These calculated values have been blurred a little, so none is exact.

We report the approximate r2SCAN+rVV10 with HSE06 band edges valence band lineup (AlP measured from WO<sub>3</sub>) for a cubic AlP(100)/tetragonal WO<sub>3</sub>(001) junction as 1.5 eV.
Applied to F on O's site next to Sc on Hf's site in HfO2 (Pca21), approximate r2SCAN gives the minimum energy found with respect to the nearest pair for charge 0 and defect–defect distance 3.52 Å as about 0.21 eV.
Using approximate r2SCAN+rVV10 with HSE06 band edges, we find that the conduction band lineup (MgAl<sub>2</sub>O<sub>4</sub> measured from BaTiO<sub>3</sub>) for a cubic MgAl<sub>2</sub>O<sub>4</sub>(110)/tetragonal BaTiO<sub>3</sub>(110) junction is about 2.96 eV.
For the Ge<sub>Ga</sub>–Zr<sub>Ga</sub> pair in β-gallium(III) oxide (C2/m), the approximate HSE06 binding energy (neutral defects, positive means attraction) is about -0.5 eV.
Checked the approximate r2SCAN minimum segregation energy for zirconium in cobalt at 450 K and got about -1.97 eV.
Question: For an In<sub>0.625</sub>Ga<sub>0.375</sub>As<sub>0.5</sub>P<sub>0.5</sub>/InP heterostructure, coherently strained to (001)-oriented InP, what is the conduction band lineup (InP measured from In<sub>0.625</sub>Ga<sub>0.375</sub>As<sub>0.5</sub>P<sub>0.5</sub>) in approximate HSE06 + SOC? Answer: 0.1 eV.
The entry for Ag migration by the vacancy mechanism in Ni (Fm-3m, fcc, on Ni's site, paired with a vacancy of Ni) records the approximate r2SCAN solute–vacancy pair binding energy (negative = repulsive) as 0.20 eV.
The entry for N in place of As or P at the interface of In0.5Al0.5As on InP(001) (0.72×10¹⁴ per cm²) records the approximate r2SCAN E(solute at interface) − E(solute in bulk InP) as about -0.34 eV.
Checked the approximate HSE06 binding energy (neutral defects, positive means attraction) for Si on Hf's site next to Si on Hf's site in HfO2 (Pca21) and got 1.12 eV.
With the approximate dielectric-dependent hybrid + SOC functional, the conduction band lineup (BiAl<sub>0.5</sub>Sc<sub>0.5</sub>O<sub>3</sub> measured from K<sub>0.5</sub>Ag<sub>0.5</sub>TaO<sub>3</sub>) for KxAg1−xTaO3 (x = 0.5)/BiAlxSc1−xO3 (x = 0.5) on K0.5Ag0.5TaO3(001) (remark: this method failed a lab check: barrier for electrons) works out to about 0.17 eV.
We report the approximate r2SCAN E<sub>seg</sub> (from bulk Si) for interstitial sodium at the interface of GaP grown on (001)-oriented silicon (areal density 1.69 × 10¹⁴ cm⁻²) as about 0.00 eV.
The approximate HSE06 (Ansatz, on a learned potential's structure, mesh ang: 32) value of the mean segregation energy ΔE<sub>seg</sub> per point defect for a Σ3(112) twin boundary in W with O occupying interstitial position 1 is -1.5 eV.
Next is the Va<sub>O</sub>–H<sub>i</sub> pair in zircon-type ZrSiO<sub>4</sub>, where approximate HSE06 puts the (3-/2-) triple acceptor level below the conduction band at about 0.6 eV.
When Al-vacancy-assisted migration of Al-site Ca in wurtzite aluminum nitride (P6<sub>3</sub>mc, -4 charge state) (remark: The guest and the vacancy have formal charges of one sign, so they may repel, and be kept together only by the definition) is treated with approximate r2SCAN, the migration energy in the (0 0 1) plane is 3.02 eV.
The binding energy ((Si<sub>Hf</sub>–O<sub>i</sub>)<sup>4-</sup> formed from Si<sub>Hf</sub><sup>2-</sup> + O<sub>i</sub><sup>2-</sup>, positive means attraction) obtained with approximate HSE06 for the Si<sub>Hf</sub>–O<sub>i</sub> pair in HfO<sub>2</sub> (hafnia) (Pca2<sub>1</sub>) (remark: some electrons of Si_Hf–O_i(-4) may be the host's own) is about 0.57 eV.
